{"compound": "tetragonal CaMoO4(001) with a fcc Cu(111) overlayer", "method": "ML-r2SCAN+rVV10", "interface dipole Δ [eV]": 0.77}
{"compound": "Fd-3m La2Zr2O7(110) on Pm-3m BaZrO3(100)", "method": "ML-r2SCAN+rVV10", "interface dipole Δ [eV]": -0.20}
{"compound": "orthorhombic CaH2(011) with a cubic PbSe(111) overlayer", "method": "ML-r2SCAN+rVV10", "interface dipole Δ [eV]": 0.23}
{"compound": "cubic CrN(100) with a TiSi2(010) (Cmcm) overlayer", "method": "ML-r2SCAN+rVV10", "interface dipole Δ [eV]": 0.05}